All values below are estimates from a machine-learned model of what the named method would give, not calculations or measurements. Some random noise has been added.

For a defect pair in monolayer MoSe2 with one F atom adsorbed on the sheet next to the Au adatom, we find the ML-HSE06 pair dissociation energy (energy needed to split the neutral pair into isolated neutral defects) to be 2.6 eV.
As for one Ba atom in place of a host Ga atom as a nearest neighbour of substitutional Li on the Ga site in wurtzite GaN (remark: all defects neutral), the defect-defect binding energy with ML-HSE06 comes out at about 0.5 eV.
Applied to the O_i defect at the interface of Ge(110) with an overlayer of Fe (remark: an idealized interface), ML-r2SCAN gives the bulk-to-interface segregation energy as about -0.35 eV.
Our ML-HSE06 estimate of the neutral-pair binding energy (positive when the pair is more stable than its separate neutral parts) for a single Ru adatom adjacent to an extra Mo atom on the monolayer in monolayer MoS2 is 2.7 eV.
